| crystal | space group | case | functional | result |
|---|---|---|---|---|
| Ge$_{22}$As$_{15}$Te$_{40}$Se$_{23}$ glass | - | - | an ML model of a learned potential | density 4.86 g/cm³ |
| orthorhombic Cu5 O7 Ru1 Zr9 | #63 | (001) surface | ML-DFT-r2SCAN | adsorption energy of H by r2SCAN -0.68 eV |
| B6SnO11 | C2/m | - | ML-DFT-r2SCAN | formation energy -2.36 eV per atom |
| LiIn3Sb2S2 | P-4m2 | (001) surface | ML-r2SCAN+rVV10 | ionization potential 4.52 eV |